Estimated by a model fitted to DFT

B4 zinc monoxide, defect pair of a Ti substitutional on Zn and Zn on the O site / surrogate HSE / binding energy for Ti_Zn^{••} + Zn_O^{×} -> (Ti_Zn-Zn_O)^{••} (> 0 is attractive): 0.78 eV
zinc-blende SiGe in F-43m, No. 216, defect pair of an Ag substitutional on Si and a missing Ge atom, chemically ordered alloy / surrogate HSE / binding energy for Ag_Si^{×} + v_Ge^{×} -> (Ag_Si-v_Ge)^{×} (> 0 is attractive): 2.24 eV
zinc-blende gallium(III) antimonide in F-43m, No. 216, defect pair of a La substitutional on Ga and interstitial Cr / estimated HSE / binding energy for Fermi level at the valence band maximum (> 0 is attractive): 0.23 eV
alpha-quartz silicon(IV) oxide, defect pair of a Se substitutional on O and interstitial K / ML-HSE / binding energy for Se_O^{•} + K_i^{•} -> (Se_O-K_i)^{••} (> 0 is attractive): -0.81 eV
zinc-blende carborundum, defect pair of a La substitutional on C and a Sr substitutional on Si / ML-estimated HSE / binding energy for neutral defects (> 0 is attractive): 3.57 eV
diamond (carbon), defect pair of a F substitutional and interstitial Cl / surrogate HSE / binding energy for neutral defects (> 0 is attractive): 5.69 eV
o-hafnium(IV) oxide in Pca2_1, No. 29, defect pair of a Mn substitutional on Hf and a W substitutional on Hf / estimated HSE / binding energy for Mn_Hf′′′ + W_Hf′′ -> (Mn_Hf-W_Hf)′′′′′ (> 0 is attractive): -0.4 eV
indium gallium zinc oxide in P2/m, No. 10, defect pair of a Be substitutional on Ga and a W substitutional on In, chemically ordered alloy / ML-predicted HSE / binding energy for Be_Ga′ + W_In^{••} -> (Be_Ga-W_In)^{•} (> 0 is attractive): 0.71 eV
cubic scandium sesquioxide in Ia-3, No. 206, defect pair of an Al substitutional on Sc and an Y substitutional on Sc / estimated HSE / binding energy for Al_Sc^{×} + Y_Sc^{×} -> (Al_Sc-Y_Sc)^{×} (> 0 is attractive): 0.2 eV
tetragonal strontium titanium trioxide in I4/mcm, No. 140, defect pair of a P substitutional on Sr and a Te substitutional on O / ML-predicted HSE / binding energy for Fermi level at the conduction band minimum (> 0 is attractive): 0.97 eV
BN in F-43m, vacancy of B next to interstitial Ni / surrogate HSE / binding energy for Fermi level at the conduction band minimum (> 0 is attractive): 2.62 eV
anatase titanium(IV) oxide, defect pair of an Al substitutional on Ti and an In substitutional on Ti / surrogate HSE / binding energy for Al_Ti^{×} + In_Ti^{•} -> (Al_Ti-In_Ti)^{•} (> 0 is attractive): 0.69 eV
wurtzite GaN in P63mc, Sb on Ga's site next to Zr on Ga's site / ML-HSE / binding energy for Sb_Ga^{••} + Zr_Ga^{•} -> (Sb_Ga-Zr_Ga)^{•••} (> 0 is attractive): -0.84 eV
corundum (aluminum(III) oxide), defect pair of a Li substitutional on Al and a Mg substitutional on Al / ML-estimated HSE / binding energy for Li_Al′′ + Mg_Al′ -> (Li_Al-Mg_Al)′′′ (> 0 is attractive): -0.99 eV
zinc-blende GaAs in F-43m, In on Ga's site next to W on Ga's site / ML-predicted HSE / binding energy for In_Ga^{×} + W_Ga^{×} -> (In_Ga-W_Ga)^{×} (> 0 is attractive): 0.05 eV
beta-gallium sesquioxide, defect pair of a P substitutional on O and interstitial Cu / ML-HSE / binding energy for Fermi level at the host's own trapped hole's level (> 0 is attractive): -2.66 eV
hexagonal La2O3 in P-3m1, Ga on La's site next to Li on La's site / estimated HSE / binding energy for neutral defects (> 0 is attractive): 0.55 eV
germanium-I, defect pair of a Pt substitutional and interstitial Li / estimated HSE / binding energy for neutral defects (> 0 is attractive): 0.86 eV
beta-trisilicon tetranitride in P6_3/m, No. 176, defect pair of a C substitutional on N and a Ta substitutional on Si / ML-estimated HSE / binding energy for C_N′ + Ta_Si^{×} -> (C_N-Ta_Si)′ (> 0 is attractive): 0.11 eV
wurtzite aluminium nitride, defect pair of a Ge substitutional on Al and a P substitutional on Al / estimated HSE / binding energy for Fermi level at the conduction band minimum (> 0 is attractive): 0.51 eV
hafnium zirconate in Pc, No. 7, defect pair of O on the Zr site and interstitial Cr, chemically ordered alloy / ML-HSE / binding energy for neutral defects (> 0 is attractive): 3.51 eV
monoclinic zirconium(IV) oxide, defect pair of a Ga substitutional on Zr and an O self-interstitial / ML-predicted HSE / binding energy for Fermi level at the conduction band minimum (> 0 is attractive): 0.01 eV
2H-moly disulfide in P6_3/mmc, No. 194, defect pair of a Mn substitutional on Mo and a N substitutional on S / ML-HSE / binding energy for neutral defects (> 0 is attractive): 0.7 eV
cubic boron monoarsenide in F-43m, No. 216, defect pair of a Sn substitutional on B and interstitial Cl / surrogate HSE / binding energy for Sn_B^{•} + Cl_i^{•} -> (Sn_B-Cl_i)^{••} (> 0 is attractive): -0.34 eV
rutile germanium(IV) oxide in P4_2/mnm, No. 136, defect pair of a Ca substitutional on Ge and a Sn substitutional on Ge / ML-predicted HSE / binding energy for neutral defects (> 0 is attractive): 0.13 eV
diamond cubic elemental silicon, defect pair of interstitial Cl and interstitial Li / ML-estimated HSE / binding energy for Fermi level at the valence band maximum (> 0 is attractive): -0.04 eV
zircon (ZrSiO4), defect pair of an Al substitutional on Si and a Sn substitutional on Si / surrogate HSE / binding energy for Al_Si^{•} + Sn_Si^{×} -> (Al_Si-Sn_Si)^{•} (> 0 is attractive): 0.21 eV
magnesium monoxide in Fm-3m, No. 225, defect pair of a Ga substitutional on Mg and interstitial Ni / estimated HSE / binding energy for neutral defects (> 0 is attractive): 0.68 eV
bixbyite diindium trioxide in Ia-3, No. 206, defect pair of a B substitutional on In and interstitial F / surrogate HSE / binding energy for B_In^{×} + F_i^{×} -> (B_In-F_i)^{×} (> 0 is attractive): 0.83 eV